Machine-learning estimates, not calculations

- FeBO3 (0001) on top of SnO2 (100): surrogate r²SCAN+rVV10 work of separation (WoS) 0.48 J m-2
- AlGaAs2 (100) [zincblende (110)] on top of SrHCl (001): surrogate r²SCAN+rVV10 work of separation (WoS) 0.2 J m-2
- Fm-3m Co2MnGe(100) on I4/mmm SrO2(001): surrogate r²SCAN+rVV10 (remark: this method failed a lab check: work of separation) work of separation (WoS) 2.62 J m-2
- Cu3Sn (001) on top of SiS2 (110): surrogate r²SCAN+rVV10 (remark: this method failed a lab check: work of separation) work of separation (WoS) 0.27 J m-2
- YRh2 (110) on top of ScAs (100): surrogate r²SCAN+rVV10 work of separation (WoS) 2.38 J m-2
- Ag (111) on top of ScS (100): surrogate r²SCAN+rVV10 work of separation (WoS) 1.11 J m-2
- P63/mmc Nb2AlC(10-10) on Fm-3m ZrN(100): surrogate r²SCAN+rVV10 work of separation (WoS) 1.61 J m-2
- NiAl (111) on top of CaMg2Bi2 (0001): surrogate r²SCAN+rVV10 (remark: this method failed a lab check: work of separation) work of separation (WoS) 2.12 J m-2